Estimated by a model fitted to DFT

[ML-HSE06] wurtzite ZnO (space group P63mc), nearest-neighbor pair of tantalum in place of one zinc atom and silver replacing a zinc atom (remark: shallow levels aren't counted): ε(+2/+1) − E_V = 2.15 eV
[ML-predicted HSE06] monoclinic ZrO2 (space group P21/c), As on the Zr sublattice in the first coordination shell of interstitial F: binding energy for all-neutral constituents = 2.68 eV
[ML-predicted HSE06] zinc-blende GaP, Ga vacancy paired with a Mn interstitial: complex binding energy for total charge +1 = 2.27 eV
[ML-HSE06] HfO2 (space group Pca21), Mn at an interstitial site adjacent to a single Sc atom replacing Hf (remark: shallow levels aren't counted): ε(0/-1) referenced to the valence band edge = 3.93 eV